ML-r²SCAN predicts that K2Cu4NiCoS5 in I-4m2 has a rigidity modulus of 27.0 GPa.

ML-r²SCAN predicts that Sc4LaRu5 in P4/mmm has a rigidity modulus of 50 GPa.

ML-r²SCAN predicts that Zn36O37 in P21/m has a rigidity modulus of 40.7 GPa.

ML-r²SCAN gives LaCdSb in C2/m a rigidity modulus of 25.9 GPa.

ML-r²SCAN predicts that La2Zn4GaSi3 in P-4m2 has a rigidity modulus of 47.0 GPa.

ML-r²SCAN gives Tb6Fe2IrRu3 in Immm a rigidity modulus of 43.7 GPa.

ML-r²SCAN gives Sn2PtCr in I-4m2 a rigidity modulus of 36.6 GPa.

ML-r²SCAN predicts that RuCo2 in I4/mmm has a rigidity modulus of 120 GPa.

ML-r²SCAN predicts that Y4MgSi3Ni16 in Cmcm has a rigidity modulus of 70 GPa.

ML-r²SCAN predicts that Y2PdAu3Al4 in P-4m2 has a rigidity modulus of 36.5 GPa.

ML-r²SCAN predicts that Mg4Ga3Cu4PPd4 in F-43m has a rigidity modulus of 31.4 GPa.

ML-r²SCAN+rVV10 predicts that Ag2ZnF4 in Fd-3m has a rigidity modulus of 8.9 GPa.

ML-r²SCAN+rVV10 gives Tl2CePuSe4 in P2/m a rigidity modulus of 21.4 GPa.

ML-r²SCAN gives Fe3NiPt2 in C2/m a rigidity modulus of 77 GPa.

ML-r²SCAN predicts that Cu2NiGe in P-3m1 has a rigidity modulus of 40.8 GPa.

ML-r²SCAN predicts that NbSbO5 in C2/c has a rigidity modulus of 102 GPa.